All results below come from a machine-learned surrogate that estimates what the named method would give; none is a calculation or measurement. Some random noise has been added.

With exchange and correlation described by surrogate r2SCAN, the relaxed film-substrate work of separation for an overlayer of Na(110) on tetragonal zirconia-type ZrO2(101) with Cl impurities at 5.3e14 cm⁻² at the buried interface (remark: not checked against measurements) is 0.5 J/m².
Next is the Cu(111)/YB6(111) (calcium hexaboride structure) junction incorporating N at a dose of 4.6e14 cm^-2 (remark: this method has passed no lab check, and failed one on pairs that react), where surrogate r2SCAN+rVV10 puts the relaxed work of separation at about 1.89 J/m2.
Modelling the interface between Sn(100) and C54-type TiSi2(001) containing 0.50 ML of C (remark: not checked against measurements) with surrogate r2SCAN, one finds that the relaxed work of separation (impurity left on the energetically preferred surface) is 0.8 J/m2.
Result for an overlayer of Tl(0001) on NbB(111) (CrB structure) with 8.5 atoms/nm² of C at the buried interface (remark: not checked against measurements), surrogate r2SCAN level, relaxed work of separation: about 0.81 J/m².
Surrogate r2SCAN+rVV10 puts the work of separation after relaxation for an overlayer of Tl(0001) on Zr-ended Zr2SnC(0001) (211 MAX structure) with H impurities at 1.0e15 cm⁻² at the buried interface (remark: this method has passed no lab check, and failed one on pairs that react) at about 0.44 J/m².
For the separation energy per unit area (after relaxation, impurity kept on the side that minimizes the energy) for RuAl(110) deposited over O at an areal density of 8.1 nm^-2 on NbB(111) (CrB structure) (remark: this method has passed no lab check, and failed one on pairs that react), the surrogate r2SCAN+rVV10 value is 2.4 J/m2.
The surrogate r2SCAN prediction for the work of adhesion (energy per area to part the interface into relaxed surfaces, leaving the impurity where the energy is lower) of N-ended TaN(0001) (tungsten carbide structure) covered first with N at a dose of 6.0e14 cm^-2 and then with In(101) (remark: not checked against measurements) is 1.0 J/m2.
This section concerns YVO4(100) (zircon structure) covered first with C at 1/4 monolayer coverage and then with CuPd(110) (remark: not checked against measurements), whose work of separation in surrogate r2SCAN is 0.4 J/m2.
Note on a film of Pt(001) on paratellurite-type TeO2(101) with 6.2 Al atoms per square nanometre at the interface (remark: not checked against measurements): work of separation after relaxation with surrogate r2SCAN is 2.62 J/m².
Surrogate r2SCAN+rVV10 puts the relaxed interfacial work of separation for a layer of NiAl(110) on a substrate of rutile-type MgF2(110) with B at 12.6 atoms per nm² sandwiched between them (remark: this method failed a lab check: a work of adhesion's change between two substrates) at about 0.25 J/m2.
For an interface holding H at an areal density of 12.3 nm^-2 between W(110) and rhombohedral perovskite-type LaAlO3(10-14) (remark: this method failed a lab check: a work of adhesion's change between two substrates), the relaxed interfacial work of separation expected from surrogate r2SCAN+rVV10 is 1.04 J/m2.
Property: relaxed work of separation (impurity left on the energetically preferred surface); system: an overlayer of Sn(100) on KCl(001) (rock salt structure) with Cr at a coverage of 0.42 ML at the buried interface (remark: this method failed a lab check: a work of adhesion's change between two substrates); surrogate r2SCAN+rVV10 value: about 0.4 J/m2.
If surrogate r2SCAN+rVV10 is used for the Ru(0001)/Si3N4(10-10) (β-silicon nitride structure) interface with 9.1e14 Cl atoms per square centimetre (remark: this method failed its lab check), the resulting film-substrate work of separation (including relaxation, with the impurity remaining on the surface where it is more stable) is 0.94 J/m².
The value we adopt for the surrogate r2SCAN relaxed separation work of RuAl(110) on Hf-ended SrHfO3(101) (orthorhombic perovskite structure) with 9.0 Cr atoms per square nanometre trapped beneath the film (remark: not checked against measurements) is 1.70 J/m².
